Values estimated by a neural network for known or invented materials (not first-principles results).

Compound & Space group & Functional & Result \\
\hline
Na$_3$TaSe$_4$ & P$\bar{4}$3m & ML-r²SCAN & electronic contribution to the dielectric constant from r2SCAN 3.2 \\
Ca$_2$ZnP$_2$ & Cmc2$_1$ & ML-r2SCAN and r2SCAN+rVV10 & ε$_∞$ 8 \\
Sc$_3$Ga$_5$O$_{12}$ & P$\bar{1}$ & ML-HSE06 & ε$_∞$ 3.7 \\
K4Li4HfZrO8 & P312 & ML-r²SCAN & ε$_∞$ 3.2 \\
K3MoN3 & Cc & ML-r²SCAN & electronic contribution to the dielectric constant from r2SCAN 4.3 \\
GaAlTe3 & Cmc21 & ML-r²SCAN & electronic contribution to the dielectric constant from r2SCAN 9 \\
Fr$_2$NpF$_6$ & Pmc2$_1$ & ML-r²SCAN & ε$_∞$ 2.5 \\
Sr$_3$GeO$_5$ & P4/ncc & ML-r²SCAN & electronic contribution to the dielectric constant from r2SCAN 3.3 \\
Cs$_2$CdGeO$_4$ & Pmn2$_1$ & ML-r2SCANh & ε$_∞$ 3.0 \\
YCd$_3$Te$_6$As$_7$ & P1 & ML-HSE06 & ε$_∞$ 11 \\
Sr$_{14}$At$_8$H$_{21}$I & Cmme & ML-HSE06 & ε$_∞$ 4.0 \\
Hf2TiSe4S2 & Fm-3m & ML-r2SCAN and r2SCAN+rVV10 & ε$_∞$ 13 \\
TiGe$_2$O$_6$ & C2/c & ML-r²SCAN & ε$_∞$ 3.7 \\
K$_2$MnW$_3$O$_{12}$ & R$\bar{3}$m & ML-r2SCAN+U and HSE06 & ε$_∞$ 4.8 \\
CsGdBeS$_3$ & Cmcm & ML-r²SCAN & electronic contribution to the dielectric constant from r2SCAN 4.4 \\
HfV$_3$S$_9$ & Cc & ML-r2SCAN+U and HSE06 & ε$_∞$ 8.0 \\